A fitted model's guesses for possibly hypothetical materials (not simulated directly).

When the (122) surface of BaZnSnS4 (space group Ama2) is calculated with ML-r2SCAN+rVV10, the ionization potential is 5.87 eV.

We ran ML-r2SCAN with HSE06 band edges on a Mg_Ga center in cubic GaN (space group F-43m) (Δμ at the growth limit of lowest defect ΔHf) (remark: further charges may be stable) and found that its formation energy ΔEf with the Fermi level at the center of the bandgap is 1.04 eV.